Neural-network predictions for materials that may not exist (not first-principles results):

With ML-r2SCAN+rVV10 with HSE06 band edges, we obtain for Pt(001) on SrF2(110) (fluorite structure) a Schottky barrier to the conduction band of 4.99 eV.
With ML-r2SCAN+rVV10 with HSE06 band edges, we obtain for Al3Sc(111) on Sr-ended SrHfO3(010) (orthorhombic perovskite structure) a Schottky barrier to the conduction band of 1.60 eV.
Calculations on TiO2-terminated cubic perovskite-type SrTiO$_{3}$(001) covered by Ag(111) with ML-r2SCAN+rVV10 with HSE06 band edges yield a Schottky barrier to the conduction band of 0.27 eV.
Calculations on X2 oxyorthosilicate-type Y$_{2}$SiO$_{5}$(001) covered by Cr(110) with ML-r2SCAN+rVV10 with HSE06 band edges yield a Schottky barrier to the conduction band of 2.65 eV.